Surrogate-model predictions

## P-4m2 AlInAs2(100) [zincblende (110)] on I-42d SiO2(100)
estimated r²SCAN+rVV10 results
ideal work of separation: 1.61 J/m2

## BaZnOS(010) covered by NiAs(10-11)
estimated r²SCAN+rVV10 results
remark: this method failed a lab check: work of separation
ideal work of separation: 0.86 J/m2

## InTaO4(010) with a K(110) overlayer
estimated r²SCAN+rVV10 results
remark: this method failed a lab check: a work of adhesion's change between two substrates
ideal work of separation: 1.25 J/m2

## Fm-3m CdO(100) on Fmmm Cs2P3(111)
estimated r²SCAN+rVV10 results
ideal work of separation: 0.44 J/m2

## TaC(100) covered by LaCu2(10-11)
estimated r²SCAN+rVV10 results
ideal work of separation: 2.05 J/m2

## P6/mmm NbAu2(10-10) on I41md NbAs(001)
estimated r²SCAN+rVV10 results
ideal work of separation: 4.68 J/m2

## Nb2B3(010) covered by MnIr(112)
estimated r²SCAN+rVV10 results
ideal work of separation: 4.21 J/m2

## TiS2(0001) covered by Ti(10-10)
estimated r²SCAN+rVV10 results
remark: this method failed a lab check: work of separation
ideal work of separation: 3.28 J/m2

## Fm-3m ThN(100) on Fd-3m ZnCr2O4(100)
estimated r²SCAN+rVV10 results
remark: this method failed a lab check: work of separation
ideal work of separation: 3.34 J/m2

## C2/m Gd3BiO3(20-1) on C2/m As2Te3(100)
estimated r²SCAN+rVV10 results
ideal work of separation: 1.2 J/m2

## ScB12(110) covered by Ta6S(10-1)
estimated r²SCAN+rVV10 results
ideal work of separation: 4.87 J/m2

## rhombohedral Al2O3(01-12) covered by Ca2Si(001)
estimated r²SCAN+rVV10 results
ideal work of separation: 1.14 J/m2

## KYS2(10-14) covered by TiN(100)
estimated r²SCAN+rVV10 results
remark: this method failed a lab check: work of separation
ideal work of separation: 0.64 J/m2

## VC(110) with a La(111) overlayer
estimated r²SCAN+rVV10 results
remark: this method has passed no lab check, and failed one on pairs that react
ideal work of separation: 3.84 J/m2

## CdSnP2(110) covered by ThSe(100)
estimated r²SCAN+rVV10 results
remark: this method failed a lab check: work of separation
ideal work of separation: 1.41 J/m2

## SnO(001) covered by Th(110)
estimated r²SCAN+rVV10 results
remark: this method failed a lab check: work of separation
ideal work of separation: 1 J/m2